Within ML-r²SCAN, Hf$_{2}$Ni$_{6}$Rh (#187) is found to have an estimated band gap of 0.00 eV.
Ga$_{4}$PtRh$_{5}$ (#123) was studied in ML-r²SCAN, where its estimated band gap equals 0.00 eV.
Ba$_{2}$Ge$_{2}$Ru$_{8}$Sb$_{4}$Zn$_{5}$ (#1) was studied in ML-r²SCAN, where its estimated band gap equals 0.00 eV.
CePrGa2Au2 (R3m) was studied in ML-r²SCAN (remark: 4f levels left out), where its estimated band gap equals 0.00 eV.